Q: What does ML-r²SCAN give for Sr6MnGe2O9 (P21/c)?
A: The static dielectric constant ε0 is 14.6.

Q: What does an ML model of the study of a defect (r2SCAN, against HSE06's band edges) give for interstitial H in AgCuZnSiTe4 (Pc) (remark: further charges may be stable)?
A: The mid-gap defect formation energy in the most favourable chemical-potential limit is 1.47 eV.

Task: estimate the ML-r2SCAN+rVV10 result for amorphous Si52B24Y24 oxynitride with 43% N (remark: a learned potential made the glass).
Answer: density ρ 3.31 g/cm^3

Q: What does ML-HSE give for the (100) surface of Ba2MnAs2 (Pnma) (from the bulk band edges)?
A: The VBM depth below vacuum is 3.25 eV.

Task: estimate the ML-r²SCAN result for BaCu2SnSe4 (Ama2).
Answer: ε_elec from r2SCAN 8.5

Q: What does ML-r²SCAN give for one oxygen and one selenium atom with their lattice sites swapped in HfOSe (P213) (charge: 0)?
A: The energy required to interchange two atoms on nearby lattice sites is 3.57 eV.

Task: estimate the ML-r²SCAN result for GaP4Te4Se4 (F-43m).
Answer: compression modulus 23.6 GPa

Task: estimate the ML-r²SCAN result for Ba10Cr2Te2S11 (P1).
Answer: ε_elec from r2SCAN 5.46

Q: What does ML-r2SCAN+rVV10 give for P42/mnm RuO2(100) on Pm-3m SrTiO3(100), fit 4 (remark: this method failed a lab check)?
A: The W_sep is 1.39 J/m2.

Task: estimate the ML-r²SCAN result for MnIn7Ga4Ni10 (C2/m).
Answer: estimated bandgap 0.00 eV

Q: What does ML-r2SCAN+rVV10 give for Na3LaAc2S6 (C2/m) (for T = 300 K)?
A: The isotopically pure κph is 1.81 W/mK.

Q: What does ML-r²SCAN give for YInRhTi (F-43m)?
A: The ΔEf is -0.50 eV/atom.

Task: estimate the ML model of the study of adsorption in HSE06 (starting from r2SCAN's structures) result for the (0001) facet of NbFe16Ni2Pt2W3 (R-3m).
Answer: adsorption energy E_ads of CO calculated with the HSE06 hybrid functional -1.89 eV

Q: What does ML-r²SCAN give for SrGeHfO5 (C2/c)?
A: The static dielectric constant ε0 is 17.9.

Q: What does ML-r²SCAN give for Y2(CO3)3 (I213)?
A: The electron effective mass m* is 6.4 m_e.

Task: estimate the ML-r2SCAN+rVV10 result for amorphous Ga2O3-B2O3 (molar ratio 56:44) (remark: a learned potential made the glass).
Answer: E 78 GPa